Machine-learning estimates, not calculations

ZnTe (F-43m), nearest-neighbor pair of Se on the Te site and substitutional O on the Te sublattice; ML-HSE06; binding energy (positive if they attract) (between neutral defects) 0.1 eV
CaF2 (Fm-3m), N_int in the -3 charge state, fluorite-type; ML-predicted r2SCAN; kinetic barrier to long-range diffusion 1.52 eV
Hf0.5Zr0.5O2 in hafnia's polar orthorhombic form, with Hf and Zr in alternate (001) planes, first-neighbour pair formed by the Ba_Zr substitutional defect and the Mg_Zr substitutional defect; surrogate HSE06; binding energy (positive if they attract) (Fermi level at mid-gap) -0.3 eV
monoclinic HfO2 (P21/c), vacancy left by a missing O atom as a nearest neighbour of N substituting for O; ML-predicted HSE06; binding energy, neutral complex from neutral partners 2.88 eV
2H-MoS2, interstitial N with H at an interstitial site as its nearest neighbour; estimated HSE06; reaction energy gain for H_i(+1) + N_i(-1) → H_i–N_i(0) 2.3 eV
ZrSiO4, interstitial Pt with charge 0, zircon-type; estimated HSE06; activation energy for migration 0.59 eV
rutile GeO2, extra Li atom between lattice sites next to Hf at a site normally held by Ge; ML-predicted HSE06; binding energy (attraction positive) for Hf_Ge(0) + Li_i(+1) → Hf_Ge–Li_i(+1) 0.08 eV
hexagonal La2O3, Sr occupying one La site immediately neighbouring Cl occupying one O site; surrogate HSE06; binding energy (positive if they attract) (Cl_O(+3) + Sr_La(0) → Cl_O–Sr_La(+3)) 0.55 eV
wurtzite ZnO, interstitial iron beside zirconium at a zinc site; ML-estimated HSE06 (remark: shallow levels aren't counted); ε(+3/+2) measured down from the conduction band edge 1.13 eV
2H-AlN, C on Al's site next to W on Al's site; surrogate HSE06 (remark: shallow levels aren't counted); thermodynamic +3/+2 level above the valence band 2.09 eV
bixbyite In2O3 (Ia-3), B_In-Mo_In complex; ML-predicted HSE06; binding energy for E_F pinned at the conduction band's bottom 0.33 eV
wurtzite BeO, nearest-neighbour configuration of the P-on-O substitution and the Zr_Be substitutional defect; ML-HSE06; binding energy (positive if they attract) (Fermi level at the valence band's top) -2.32 eV
C (Fd-3m), extra N atom between lattice sites paired with the V_C defect at nearest-neighbour distance; ML-HSE06 (remark: shallow levels aren't counted); position of the +2/+1 level above the VBM 0.23 eV
cubic BN, nearest-neighbor pair of Zn in place of one B atom and a Ga_B substitution; surrogate HSE06; binding energy for E_F pinned at mid-gap -0.28 eV
silicon, Pd_Si-Fe_i complex; estimated HSE06 (remark: shallow levels aren't counted); transition level for 0/-1 relative to the VBM 0.95 eV
4H-SiC, nearest-neighbor pair of S on the C site and Bi substituting for Si; surrogate HSE06; fixed-charge binding energy (q = -1) 0.94 eV
rutile TiO2, substitutional Zr on the Ti sublattice beside Si at an O site; ML-predicted HSE06; pair binding energy for a Fermi level at the host's own trapped hole's level 0.14 eV
zinc-blende GaAs (F-43m), substitutional Ti on the Ga site immediately neighbouring Mg occupying one Ga site; ML-HSE06 (remark: shallow levels aren't counted); position of the 0/-1 level above the VBM 0.98 eV
Al2O3, interstitial C, q = +2, θ-phase; surrogate r2SCAN; rate-limiting migration barrier 1.36 eV
monoclinic ZrO2, complex of Te replacing an O atom and a Be atom at an interstitial site; ML-HSE06 (remark: shallow levels aren't counted); 0/-2 charge-state transition energy above the VBM 5.06 eV
β-Ga2O3, extra F atom between lattice sites paired with O at a site normally held by Ga at nearest-neighbour distance; estimated HSE06 (remark: shallow levels aren't counted); transition level above valence band (+1/0) 1.4 eV
orthorhombic Si2N2O, nearest-neighbor pair of a Ge atom occupying a Si site and C replacing a N atom; ML-predicted HSE06; binding energy (positive if they attract) (C_N(+1) + Ge_Si(0) → C_N–Ge_Si(+1)) 0.24 eV
zinc-blende InP, Li-on-In substitution in the first coordination shell of the La-on-In substitution; ML-predicted HSE06 (remark: shallow levels aren't counted); E_C − ε(0/-1) 1.09 eV
rhombohedral LaAlO3 (R-3c), Na on La's site next to Ti on Al's site; surrogate HSE06; binding energy in the neutral charge state 3.98 eV